{"compound": "half-Heusler NbCoSn", "system": "T = 300 K", "method": "ML-DFT (r2SCAN)", "four phonon percent of heat carrying phonons scattering": 3.29}
{"compound": "CsNa2BN2", "space_group": "I4/mmm", "system": "at 300 K", "method": "ML-DFT (r2SCAN)", "four phonon percent of heat carrying phonons scattering": 22.3}
{"compound": "K2HgSn", "space_group": "Cmcm", "system": "T = 300 K", "method": "ML-r2SCAN+rVV10", "four phonon percent of heat carrying phonons scattering": 15.5}
{"compound": "ZnCrCu2As2Ru2O14", "space_group": "Cmcm", "system": "T = 300 K", "method": "ML-r2SCAN+U", "four phonon percent of heat carrying phonons scattering": 11.4}
{"compound": "TlPt3O4", "space_group": "Fm-3m", "system": "T = 300 K", "method": "ML-DFT (r2SCAN)", "four phonon percent of heat carrying phonons scattering": 15.3}
{"compound": "RbBi(SO4)2", "space_group": "P-3", "system": "at 300 K", "method": "ML-r2SCAN+U", "four phonon percent of heat carrying phonons scattering": 27.8}
{"compound": "YTlF6", "space_group": "R-3", "system": "at 300 K", "method": "ML-DFT (r2SCAN)", "four phonon percent of heat carrying phonons scattering": 29.1}
{"compound": "AsNp3O6", "space_group": "Cmmm", "system": "T = 300 K", "method": "ML-DFT (r2SCAN)", "four phonon percent of heat carrying phonons scattering": 9.0}
{"compound": "Mn2GeO6", "space_group": "Immm", "system": "T = 300 K", "method": "ML-r2SCAN+U", "four phonon percent of heat carrying phonons scattering": 2.90}
{"compound": "ZnGa2CuAg2O6", "space_group": "P21", "system": "at 300 K", "method": "ML-DFT (r2SCAN)", "four phonon percent of heat carrying phonons scattering": 17.6}
{"compound": "Mg3TiMn7Ni3P12S3", "space_group": "P-1", "system": "at 300 K", "method": "ML-DFT (r2SCAN)", "four phonon percent of heat carrying phonons scattering": 6.6}
{"compound": "BaCa8As6", "space_group": "R-3", "system": "at 300 K", "method": "ML-r2SCAN+rVV10", "four phonon percent of heat carrying phonons scattering": 7.1}
{"compound": "Ba2MnTiO6", "space_group": "Fm-3m", "system": "T = 300 K", "method": "ML-r2SCAN+U", "four phonon percent of heat carrying phonons scattering": 4.63}
{"compound": "CaAs3", "space_group": "I41md", "system": "T = 300 K", "method": "ML-DFT (r2SCAN)", "four phonon percent of heat carrying phonons scattering": 10.8}
{"compound": "TaBr2ClO", "space_group": "P4/mmm", "system": "T = 300 K", "method": "ML-r2SCAN+rVV10", "four phonon percent of heat carrying phonons scattering": 22.7}
{"compound": "K2NaAlO3", "space_group": "Cmme", "system": "T = 300 K", "method": "ML-DFT (r2SCAN)", "four phonon percent of heat carrying phonons scattering": 13.9}